Machine-learning estimates for possibly hypothetical materials:

At the ML-DFT-r2SCAN level, Y3ZrTi8N12 in C2/m shows a plasma frequency of 5.08 eV. At the ML-DFT-r2SCAN level, ScTi7Au2Se16 in Pmc21 shows a plasma energy in r2SCAN of 1.26 eV. According to ML-DFT-r2SCAN, PdTi2Se4 in C2/m, no. 12 has a plasma frequency of 1.95 eV. At the ML-DFT-r2SCAN level, Nb10C7 in C2/m, no. 12 shows a plasma frequency of 2.58 eV. According to ML-DFT-r2SCAN, YMn2Hg5 in I4/mmm, no. 139 has a plasma frequency of 3.95 eV. According to ML-DFT-r2SCAN, LaTi12MoN2O4 in Pm, no. 6 has a plasma frequency of 2.26 eV. At the ML-DFT-r2SCAN level, Y2HfPt3Si4 in P3 shows a plasma frequency of 2.78 eV. At the ML-DFT-r2SCAN level, SrRuZn11 in Cm shows a plasma frequency of 3.55 eV.